Output of a DFT surrogate for known or invented materials (not calculations)

ML-r²SCAN with HSE06's shift run on Hf–Ga–O glass (20.5 at.% Hf, 15.4 at.% Ga and 64.1 at.% O) (remark: a learned potential made the glass; this method failed a lab check) finished: predicted optical band gap (Tauc) = 5.02 eV
ML-r²SCAN with HSE06's shift run on Ge–Si–La–O glass (23.8 at.% Ge, 8.4 at.% Si, 1.3 at.% La and 66.4 at.% O) (remark: a learned potential made the glass; this method failed a lab check) finished: predicted optical band gap (Tauc) = 5.16 eV
ML-r²SCAN with HSE06's shift run on Hf–Ta–Si–O glass (13.7 at.% Hf, 9.5 at.% Ta, 8.6 at.% Si and 68.3 at.% O) (remark: a learned potential made the glass; this method failed a lab check) finished: predicted optical band gap (Tauc) = 5.09 eV
ML-r²SCAN with HSE06's shift run on amorphous Te61W35Nb4 oxide (remark: a learned potential made the glass; this method failed a lab check) finished: predicted optical band gap (Tauc) = 3.58 eV
ML-r²SCAN with HSE06's shift run on AsSbTe glass (atomic ratio As:Sb:Te = 48:13:39) (remark: a learned potential made the glass; this method failed a lab check) finished: predicted optical band gap (Tauc) = 0.61 eV
ML-r²SCAN with HSE06's shift run on Ge–Si–O glass (30 at.% Ge, 3.3 at.% Si and 66.7 at.% O) (remark: a learned potential made the glass; this method failed a lab check) finished: predicted optical band gap (Tauc) = 5.03 eV
ML-r²SCAN with HSE06's shift run on GeAsTeSe glass (atomic ratio Ge:As:Te:Se = 51:19:7:23) (remark: a learned potential made the glass; this method failed a lab check) finished: predicted optical band gap (Tauc) = 0.52 eV
ML-r²SCAN with HSE06's shift run on amorphous Mo54Si46 oxide (remark: a learned potential made the glass; this method failed a lab check) finished: predicted optical band gap (Tauc) = 4.18 eV
ML-r²SCAN with HSE06's shift run on Ti–Ge–Nb–O glass (22.3 at.% Ti, 6.9 at.% Ge, 3.6 at.% Nb and 67.3 at.% O) (remark: a learned potential made the glass; this method failed a lab check) finished: predicted optical band gap (Tauc) = 4.15 eV
ML-r²SCAN with HSE06's shift run on amorphous Al80Mg13Ge7 oxide (remark: a learned potential made the glass; this method failed a lab check) finished: predicted optical band gap (Tauc) = 4.95 eV
ML-r²SCAN with HSE06's shift run on amorphous La49Ta38Zr7Ba6 oxide (remark: a learned potential made the glass; this method failed a lab check) finished: predicted optical band gap (Tauc) = 5.14 eV
ML-r²SCAN with HSE06's shift run on amorphous Si68P32 oxynitride with 5% N (remark: a learned potential made the glass; this method failed a lab check) finished: predicted optical band gap (Tauc) = 7.10 eV
ML-r²SCAN with HSE06's shift run on GeTeS glass (atomic ratio Ge:Te:S = 51:32:17) (remark: a learned potential made the glass; this method failed a lab check) finished: predicted optical band gap (Tauc) = 0.44 eV
ML-r²SCAN with HSE06's shift run on Sr–Si–O glass (43.5 at.% Sr, 4.3 at.% Si and 52.2 at.% O) (remark: a learned potential made the glass; this method failed a lab check) finished: predicted optical band gap (Tauc) = 3.89 eV
ML-r²SCAN with HSE06's shift run on GeAsTeS glass (atomic ratio Ge:As:Te:S = 3:29:63:5) (remark: a learned potential made the glass; this method failed a lab check) finished: predicted optical band gap (Tauc) = 0.68 eV
ML-r²SCAN with HSE06's shift run on Hf–Ti–O glass (29 at.% Hf, 4.3 at.% Ti and 66.7 at.% O) (remark: a learned potential made the glass; this method failed a lab check) finished: predicted optical band gap (Tauc) = 4.37 eV
ML-r²SCAN with HSE06's shift run on Ti–Al–Si–O glass (13.1 at.% Ti, 11.6 at.% Al, 10.6 at.% Si and 64.7 at.% O) (remark: a learned potential made the glass; this method failed a lab check) finished: predicted optical band gap (Tauc) = 4.39 eV
ML-r²SCAN with HSE06's shift run on amorphous Ti42Ba37N21 oxide (remark: a learned potential made the glass; this method failed a lab check) finished: predicted optical band gap (Tauc) = 4.25 eV
ML-r²SCAN with HSE06's shift run on Si–K–P–O glass (19.3 at.% Si, 10 at.% K, 7.8 at.% P and 63 at.% O) (remark: a learned potential made the glass; this method failed a lab check) finished: predicted optical band gap (Tauc) = 6.75 eV
ML-r²SCAN with HSE06's shift run on Al–Mg–B–Si–O glass (16.4 at.% Al, 13 at.% Mg, 9.2 at.% B, 3.4 at.% Si and 58.1 at.% O) (remark: a learned potential made the glass; this method failed a lab check) finished: predicted optical band gap (Tauc) = 5.78 eV
ML-r²SCAN with HSE06's shift run on GeSbTeSe glass (atomic ratio Ge:Sb:Te:Se = 9:10:73:8) (remark: a learned potential made the glass; this method failed a lab check) finished: predicted optical band gap (Tauc) = 0.58 eV
ML-r²SCAN with HSE06's shift run on Ta–Hf–Al–O glass (21.1 at.% Ta, 7.2 at.% Hf, 1.8 at.% Al and 69.9 at.% O) (remark: a learned potential made the glass; this method failed a lab check) finished: predicted optical band gap (Tauc) = 4.76 eV
ML-r²SCAN with HSE06's shift run on La–Al–Mg–O glass (37.4 at.% La, 1.6 at.% Al, 1.2 at.% Mg and 59.8 at.% O) (remark: a learned potential made the glass; this method failed a lab check) finished: predicted optical band gap (Tauc) = 4.90 eV
ML-r²SCAN with HSE06's shift run on Si–P–Ti–O glass (24.4 at.% Si, 5.2 at.% P, 2.9 at.% Ti and 67.5 at.% O) (remark: a learned potential made the glass; this method failed a lab check) finished: predicted optical band gap (Tauc) = 4.88 eV
ML-r²SCAN with HSE06's shift run on LuGeAsSb glass (atomic ratio Lu:Ge:As:Sb = 27:30:12:31) (remark: a learned potential made the glass; this method failed a lab check) finished: predicted optical band gap (Tauc) = 1.07 eV
ML-r²SCAN with HSE06's shift run on Si–B–Sr–O glass (17.7 at.% Si, 10.8 at.% B, 10 at.% Sr and 61.5 at.% O) (remark: a learned potential made the glass; this method failed a lab check) finished: predicted optical band gap (Tauc) = 6.62 eV
ML-r²SCAN with HSE06's shift run on Y–Zr–Mg–O glass (31.6 at.% Y, 5.1 at.% Zr, 2.8 at.% Mg and 60.5 at.% O) (remark: a learned potential made the glass; this method failed a lab check) finished: predicted optical band gap (Tauc) = 5.27 eV
ML-r²SCAN with HSE06's shift run on amorphous Ga40Fe39Ba21 oxynitride with 14% N (remark: a learned potential made the glass; this method failed a lab check) finished: predicted optical band gap (Tauc) = 3.57 eV
ML-r²SCAN with HSE06's shift run on InGeSbSe glass (atomic ratio In:Ge:Sb:Se = 10:23:3:64) (remark: a learned potential made the glass; this method failed a lab check) finished: predicted optical band gap (Tauc) = 1.53 eV
ML-r²SCAN with HSE06's shift run on amorphous Al47Hf29Ti24 oxide (remark: a learned potential made the glass; this method failed a lab check) finished: predicted optical band gap (Tauc) = 4.34 eV
ML-r²SCAN with HSE06's shift run on Sn–In–O glass (26.4 at.% Sn, 8.3 at.% In and 65.3 at.% O) (remark: a learned potential made the glass; this method failed a lab check) finished: predicted optical band gap (Tauc) = 2.13 eV
ML-r²SCAN with HSE06's shift run on InSnTeSe glass (atomic ratio In:Sn:Te:Se = 6:6:35:53) (remark: a learned potential made the glass; this method failed a lab check) finished: predicted optical band gap (Tauc) = 0.80 eV